Estimates, from a fitted model

For each compound: ML-estimated volume per atom [Å³/atom]; ML-estimated linear thermal expansion coefficient [10⁻⁶/K]; ML-estimated modulus of compression [GPa]
Dy2PbSe2: 27 13.6 53
tetragonal Ba2.94Ca0.06AlSbO7 (I4mm): 14.8 11.8 116
GdIn4Ir: 22 13.4 87
CuAg5C5N3ClO2: 16.2 20.3 29.6
Rb2AgMoF6: 17.2 22.4 42.4
TaCu3: 13.3 11.8 165
Li2AgC3S3N3: 18.2 24.2 13.8
CrAsSe: 19.1 11.5 53
Ba3Nd2O5Cl2: 21 14.5 66
Na5AgSn2Te7: 32 26.0 19.2
CsSeNO: 26 36.5 14.6
YTe6H4N2O7: 17.0 20.1 28.5
CaO4Br2 (Ccce): 15.9 27.8 38.3
VPbSI2O3F: 22 19.4 22.8
CdK10C6O2: 25 28.6 21.6
Sn2OF1.92Cl0.08: 19.1 19.8 23.7